CdCr2(SO3)4 (No. 7) by ML-r2SCAN+U => hole effective mass m_p* 9.7 m_e
Y4Ti3GeO14 (No. 166) by ML-r²SCAN => hole effective mass m_p* 1.68 m_e
Zn2P2O7 (dizinc pyrophosphate) (No. 12) by ML-r2SCAN+U => hole effective mass m_p* 1.86 m_e
Cd3Ga2Cl8 (No. 12) by ML-r2SCAN+rVV10 => hole effective mass m_p* 2.00 m_e
K2RaIrO4 (I-4m2) by ML-r2SCAN+U => hole effective mass m_p* 9.3 m_e
ZnInCrSe4 (Imma) by ML-r²SCAN => hole effective mass m_p* 0.85 m_e
Ca8Mn4Si7Sn7O43 (No. 2) by ML-r2SCAN+U => hole effective mass m_p* 13.6 m_e
LiFe3V3O12 (No. 1) by ML-r2SCAN+U => hole effective mass m_p* 25.5 m_e
NH4GeI3 (No. 12) by ML-r2SCAN+rVV10 => hole effective mass m_p* 0.58 m_e
LuGa3O6 (No. 14) by ML-r²SCAN => hole effective mass m_p* 5.3 m_e
KCaTa2O6F (No. 74) by ML-r²SCAN => hole effective mass m_p* 2.60 m_e
K2Sn2SbAs (P3m1) by ML-r2SCAN+rVV10 => hole effective mass m_p* 0.34 m_e
Rb2Np2O7 (C2/m) by ML-r²SCAN => hole effective mass m_p* 19.0 m_e
Ag2MnTeO6 (Imma) by ML-r2SCAN+U => hole effective mass m_p* 3.7 m_e
Fe2TaO6 (No. 53) by ML-r2SCAN+U => hole effective mass m_p* 2.23 m_e
CeCrBr6 (No. 5) by ML-r2SCAN+U+rVV10 => hole effective mass m_p* 15.3 m_e
SrSc2SiS3O3 (P-1) by ML-r²SCAN => hole effective mass m_p* 1.36 m_e
Ge9H8CuN4O3 (No. 2) by ML-r2SCAN+rVV10 => hole effective mass m_p* 3.4 m_e
KCuHgSiTe4 (P21/c) by ML-r²SCAN => hole effective mass m_p* 0.95 m_e
Pb2UTeO8 (P21/c) by ML-r²SCAN => hole effective mass m_p* 2.00 m_e
K2CaCdP2 (No. 4) by ML-r2SCAN+rVV10 => hole effective mass m_p* 1.60 m_e
BaSrScTaO6 (No. 216) by ML-r²SCAN => hole effective mass m_p* 2.00 m_e
K2Sc2Ni2BrF20 (No. 15) by ML-r²SCAN => hole effective mass m_p* 15.9 m_e
ZnBiON (No. 29) by ML-r²SCAN => hole effective mass m_p* 1.14 m_e